Machine-learning estimates, not calculations

crystal & method & remark & work of separation [J m-2] \\
\hline
Fm-3m Ir2P(110) on Ibam Ba2ZnAs2(010) & surrogate r²SCAN+rVV10 & this method failed a lab check: work of separation & 1.45 \\
rhombohedral AgScO2(01-12) with a cubic K2Se(111) overlayer & surrogate r²SCAN+rVV10 & - & 0.4 \\
orthorhombic BeSiN2(010) with a rhombohedral SrCN2(11-20) overlayer & surrogate r²SCAN+rVV10 & - & 1.37 \\
tetragonal TaNi2(112) with a tetragonal FePt(100) overlayer & surrogate r²SCAN+rVV10 & - & 5.11 \\
SnSe(010) (Cmcm) with a tetragonal HfO2(100) overlayer & surrogate r²SCAN+rVV10 & - & 0.67 \\
tetragonal Ti5Si4(101) with a hexagonal LaZn5(11-21) overlayer & surrogate r²SCAN+rVV10 & - & 2.82 \\
monoclinic Ga4GeO8(20-1) with an orthorhombic InS(010) overlayer & surrogate r²SCAN+rVV10 & - & 0.88 \\
P4/mmm TaRu(101) on Im-3m Ir3Ge7(110) & surrogate r²SCAN+rVV10 & - & 3.4 \\
cubic PbSe(110) with an orthorhombic PtGe2(101) overlayer & surrogate r²SCAN+rVV10 & this method failed a lab check: work of separation & 0.95 \\
P-62m CaAgP(10-10) on P63/mmc SrCuAs(11-20) & surrogate r²SCAN+rVV10 & - & 1.89 \\
cubic IrAs3(110) with a cubic Ti3AlN(110) overlayer & surrogate r²SCAN+rVV10 & this method failed a lab check: work of separation & 4.45 \\
orthorhombic ScAlN2(010) [wurtzite (10-10)] with a cubic BAs(110) overlayer & surrogate r²SCAN+rVV10 & - & 2.91 \\
monoclinic Cu6Sn5(100) with a cubic Au(110) overlayer & surrogate r²SCAN+rVV10 & - & 2.29 \\
tetragonal SnO2(110) with an orthorhombic Ag2GeS3(110) overlayer & surrogate r²SCAN+rVV10 & - & 1.02 \\
cubic ThN(100) with an orthorhombic Ni2Ge(101) overlayer & surrogate r²SCAN+rVV10 & - & 2.75 \\
cubic ZrO2(111) with a cubic VIr3(111) overlayer & surrogate r²SCAN+rVV10 & this method failed a lab check: work of separation & 1.64 \\
cubic Al(110) with an orthorhombic ZrPtGe(101) overlayer & surrogate r²SCAN+rVV10 & - & 2.66 \\
orthorhombic RbO(011) with a cubic Yb(100) overlayer & surrogate r²SCAN+rVV10 & this method failed a lab check: work of separation & 0.37 \\
P-4m2 CdZnTe2(100) [zincblende (110)] on Ibam Ba2ZnAs2(010) & surrogate r²SCAN+rVV10 & - & 0.53 \\
cubic Nb3Sn(100) with a cubic K(111) overlayer & surrogate r²SCAN+rVV10 & - & 1.04 \\
monoclinic TaSe3(10-2) with a TiSi2(010) (Cmcm) overlayer & surrogate r²SCAN+rVV10 & - & 1.85 \\
Os(0001) on top of K-terminated KMgF3(001) (cubic perovskite type) & surrogate r²SCAN+rVV10 & this method failed a lab check: a work of adhesion's change between two substrates & 0.35 \\
hexagonal Nb2AlC(10-10) with a hexagonal Ti2InN(10-10) overlayer & surrogate r²SCAN+rVV10 & - & 4.22 \\
Cmmm Ta5B6(010) on R-3m BaTiF6(10-10) & surrogate r²SCAN+rVV10 & this method failed a lab check: work of separation & 0.63 \\